Surrogate-model predictions

zinc-blende GaSb, F_i defect directly beside interstitial Ni
functional: ML-estimated HSE06
binding energy with pair and constituents neutral: 0.21 eV

ferroelectric orthorhombic HfO2, P in place of one Hf atom next to a Cr_i interstitial
functional: estimated HSE06
remark: shallow levels aren't counted
ε(-2/-3) above the valence band maximum: 5.01 eV

wurtzite BeO in P63mc, nearest-neighbour pair of an extra Li atom between lattice sites and the Si_Be substitutional defect
functional: estimated HSE06
remark: shallow levels aren't counted
thermodynamic charge transition level (-1/-3) from the valence band: 8.45 eV

ZrSiO4 in I41/amd, single Mn atom replacing Si with an empty Zr lattice site as its nearest neighbour
functional: ML-HSE06
remark: shallow levels aren't counted
ε(-3/-4) above the valence band maximum: 3.03 eV